Estimated by a model fitted to DFT

Task: estimate the estimated HSE06 result for the Hf–F complex (Hf_Ga–F_i) in wurtzite gallium nitride.
Answer: binding energy of the complex for Hf_Ga (q = +1) + F_i (q = +1) → (Hf_Ga–F_i) (q = +2) (positive if bound) 0.01 eV

Q: What does surrogate HSE06 give for the Ga–Be complex (Ga_Ge–Be_i) in diamond-cubic germanium [#227] (remark: shallow levels aren't counted)?
A: The (+/-) defect level above the top of the valence band is 0.7 eV.

Task: estimate the surrogate HSE06 result for Au on C's site next to F on C's site in 4H-SiC [P63mc].
Answer: binding energy of the complex for Au_C (q = -1) + F_C (q = +1) → (Au_C–F_C) (q = 0) (positive if bound) 2.27 eV

Q: What does ML-estimated HSE06 give for the C–Re complex (C_Si–Re_Hf) in zircon-type hafnium silicate?
A: The binding energy of the complex for neutral defects (positive if bound) is 0.35 eV.

Q: What does surrogate HSE06 give for the Ge–Ni complex (Ge_Mo–Ni_i) in 2H-molybdenum disulfide [#194]?
A: The binding energy of the complex for E_F = E_v + E_g/2 (positive if bound) is 1.01 eV.

Task: estimate the ML-predicted HSE06 result for C on Al's site next to interstitial Li in wurtzite AlN [P63mc] (remark: shallow levels aren't counted).
Answer: (-/2-) defect level above the top of the valence band 4.32 eV

Task: estimate the ML-predicted HSE06 result for the N–W complex (N_O–W_La) in A-type lanthanum oxide.
Answer: binding energy of the complex for N_O (q = +4) + W_La (q = +3) → (N_O–W_La) (q = +7) (positive if bound) -0.79 eV

Task: estimate the surrogate HSE06 result for Al on C's site next to interstitial O in C [Fd-3m].
Answer: binding energy of the complex for n-type limit, E_F = E_c (positive if bound) 0.01 eV

Q: What does surrogate HSE06 give for the S–vacancy complex (S_O–Vac_O) in α-beryllium oxide?
A: The binding energy of the complex for n-type limit, E_F = E_c (positive if bound) is 0.34 eV.

Q: What does ML-estimated HSE06 give for the C–Mn complex (C_O–Mn_i) in wurtzite zinc oxide?
A: The binding energy of the complex for C_O (q = 0) + Mn_i (q = +2) → (C_O–Mn_i) (q = +2) (positive if bound) is 1.85 eV.

Task: estimate the ML-HSE06 result for the Nb–Te complex (Nb_Sc–Te_O) in bixbyite scandium oxide.
Answer: binding energy of the complex for E_F = E_v + E_g/2 (positive if bound) 0.7 eV

Q: What does ML-HSE06 give for the C–Fe complex (C_O–Fe_Al) in sapphire (alumina)?
A: The binding energy of the complex for C_O (q = 0) + Fe_Al (q = 0) → (C_O–Fe_Al) (q = 0) (positive if bound) is 1.19 eV.